Surrogate-model predictions

cubic ZrIr₃ (110) on a hexagonal Hf (10-11) substrate by surrogate r2SCAN+rVV10 => interfacial work of separation 6.17 J/m^2
P-4m2 AlInP2(112) [zincblende (110)] on Cmc21 HfGeTe4(010) by surrogate r2SCAN+rVV10 => interfacial work of separation 0.37 J/m^2
C15 YRh₂ (111) on a hexagonal Sm (0001) substrate by surrogate r2SCAN+rVV10 => interfacial work of separation 2.97 J/m^2
Zn(0001) on NbB(010) (CrB structure) by surrogate r2SCAN+rVV10 (remark: this method has passed no lab check, and failed one on pairs that react) => interfacial work of separation 3.2 J/m^2
orthorhombic Ag₃Sn (001) on a hexagonal Ti₂InN (10-10) substrate by surrogate r2SCAN+rVV10 => interfacial work of separation 1.56 J/m^2
hexagonal CdS (0001)A on a cubic Ge (111) substrate by surrogate r2SCAN+rVV10 => interfacial work of separation 1.13 J/m^2
monoclinic TaAs₂ (20-1) on a marcasite-type OsSb₂ (101) substrate by surrogate r2SCAN+rVV10 (remark: this method failed a lab check: work of separation) => interfacial work of separation 1.78 J/m^2
C2/m NbTe2(10-1) on P4/nmm ZrSiSe(001) by surrogate r2SCAN+rVV10 => interfacial work of separation 0.28 J/m^2
Ni (111)/rock salt-type MgO (001) by surrogate r2SCAN+rVV10 (remark: this method failed a lab check: a work of adhesion's change between two substrates) => interfacial work of separation 1.12 J/m^2
cubic VN (100) on a cubic GaAs (110) substrate by surrogate r2SCAN+rVV10 (remark: this method failed a lab check: work of separation) => interfacial work of separation 0.78 J/m^2
I41/amd MoB(001) on Pbcn FeAl3Si2(100) by surrogate r2SCAN+rVV10 => interfacial work of separation 3.1 J/m^2
tetragonal CuGaTe₂ (110) on a cubic ScNiBi (110) substrate by surrogate r2SCAN+rVV10 => interfacial work of separation 1.72 J/m^2
hexagonal LaSeF (10-10) on a tetragonal PbTiO₃ (100) substrate by surrogate r2SCAN+rVV10 => interfacial work of separation 0.8 J/m^2
anti-ThCr2Si2-type Gd₂BiO₂ (001) on a cubic Yb (100) substrate by surrogate r2SCAN+rVV10 => interfacial work of separation 2.54 J/m^2
Fm-3m ZrN(100) on P63mc BeO(11-20) by surrogate r2SCAN+rVV10 (remark: this method failed a lab check: work of separation) => interfacial work of separation 2.31 J/m^2
cubic SrTl (110) on a perovskite Ti₃AlC (100) substrate by surrogate r2SCAN+rVV10 => interfacial work of separation 1.78 J/m^2
tetragonal V₃B₂ (100) on a tetragonal InGaSb₂ (100) [zincblende (110)] substrate by surrogate r2SCAN+rVV10 (remark: this method failed a lab check: work of separation) => interfacial work of separation 2.45 J/m^2
rhombohedral Ni₃Se₂ (10-11) on a hexagonal NbN (10-10) substrate by surrogate r2SCAN+rVV10 => interfacial work of separation 1.1 J/m^2
Na (110)/Si-ended X1 oxyorthosilicate-type La₂SiO₅ (010) by surrogate r2SCAN+rVV10 (remark: this method failed a lab check: a work of adhesion's change between two substrates) => interfacial work of separation 0.62 J/m^2
I4/mcm Fe2B(101) on P3121 BeF2(10-10) by surrogate r2SCAN+rVV10 (remark: this method failed a lab check: work of separation) => interfacial work of separation 0.67 J/m^2
CsCl-type HoHg (100) on a cubic LaAlO₃ (110) substrate by surrogate r2SCAN+rVV10 (remark: this method failed a lab check: work of separation) => interfacial work of separation 2.14 J/m^2
CsCl-type LiTl (110) on a cubic CoCr₂O₄ (110) substrate by surrogate r2SCAN+rVV10 (remark: this method failed a lab check: work of separation) => interfacial work of separation 2.06 J/m^2
cubic Sc₃InN (111) on a hexagonal Mo₂GaC (0001) substrate by surrogate r2SCAN+rVV10 => interfacial work of separation 4.69 J/m^2
Cmcm CaAg(010) on Pnma BaCu2Se2(101) by surrogate r2SCAN+rVV10 (remark: this method failed a lab check: work of separation) => interfacial work of separation 1.19 J/m^2